Machine-learning estimates:

We ran ML-r2SCAN+rVV10 on cubic KZnF₃(100) covered by cubic LiBr(100) (remark: this method failed a lab check) and found that its work of separation is 0.7 J/m².

We ran ML-r2SCAN+rVV10 with HSE06 band edges on an Y-for-Ga substitution in cubic ordered Ga₀.₇₅Al₀.₂₅Sb (P-43m) (optimal growth conditions for forming the defect) (remark: further charges may be stable) and found that its formation energy with Fermi level in mid gap is 2.3 eV.

When tetragonal MgIn₂F₄ (I4/mmm) is calculated with ML-DFT-r2SCAN, the mean linear thermal expansion at 300 K is 28 ppm/K.

We ran ML-r2SCAN+rVV10 on the 1L-ZrSe₂/Ag(111) interface and found that its unrelaxed work of separation is 0.8 J/m².

We ran ML-DFT-r2SCAN on an isolated In solute atom in cubic Fe (elemental iron) (I-43m) and found that its heat of solution from its element is 1.0 eV.

When the monoclinic La₂SO₆(110) surface (P2₁/c) is calculated with ML-DFT-r2SCAN, the ionization potential is 6.3 eV.

When monoclinic K₃Mg₂SbS₆ (C2/m) is calculated with ML-DFT-r2SCAN, the predicted band gap is 1.4 eV.

When amorphous Si81Ni19 oxynitride with 18% N is calculated with ML-r2SCAN+rVV10 (remark: a learned potential made the glass), the formation energy is -2.4 eV/atom.

We ran ML-DFT-r2SCAN on LaGa3As3P2 (Cm) and found that its bulk modulus is 67 GPa.

When Pbcn AlTaO4(010) on P212121 Ag2SiS3(001) is calculated with ML-r2SCAN+rVV10 with HSE06 band edges, the valence offset (film less substrate) is -1.8 eV.

When monoclinic CaAl₂₀Cu₄AgRh₂ (Cm) is calculated with ML-DFT-r2SCAN, the plasma frequency is 4.0 eV.

When tetragonal Rb₂SeI₂Br₄ (I4/m) is calculated with ML-DFT-HSE06, the predicted band gap is 1.9 eV.